Machine-learning estimates, not calculations

According to ML-estimated HSE06, a P atom occupying a La site paired with an extra, interstitial Cl atom in hexagonal La2O3 (remark: shallow levels aren't counted) has a -3/-4 ionization level above the VBM of 5.12 eV.
At the ML-predicted HSE06 level, a complex of Ag in place of one Ga atom and P at a N site in wurtzite GaN (remark: shallow levels aren't counted) shows a +3/+2 ionization level above the VBM of 0.43 eV.
According to surrogate HSE06, the complex formed by substitutional Bi and substitutional vanadium in Si (silicon) (remark: shallow levels aren't counted) has an ε(+/0) − Ev of 0.41 eV.
According to ML-HSE06, potassium replacing a zinc atom next to a vacant zinc site in wurtzite ZnO (remark: shallow levels aren't counted) has a transition level above valence band (-2/-3) of 1.88 eV.
At the estimated HSE06 level, Se on O's site next to a vacancy of O in monoclinic ZrO2 (remark: shallow levels aren't counted) shows a +2/+1 level relative to the VBM of 3.99 eV.
At the ML-estimated HSE06 level, the nearest-neighbour pair of B at a site normally held by Hf and the Ta_Hf substitutional defect in Hf0.5Zr0.5O2 in hafnia's polar orthorhombic form, with Hf and Zr in alternate (001) planes (remark: shallow levels aren't counted) shows a ε(-1/-2) − E_V of 5 eV.
At the ML-HSE06 level, a nearest-neighbor pair of a Hf vacancy and Mn substituting for Hf in baddeleyite-type HfO2 (remark: shallow levels aren't counted) shows a +1/0 level, VBM-referenced of 1 eV.
At the ML-predicted HSE06 level, the 1NN complex of Ag at a site normally held by Si with Al on the Si sublattice in α-quartz SiO2 (remark: shallow levels aren't counted) shows a position of the -1/-2 level above the VBM of 2.73 eV.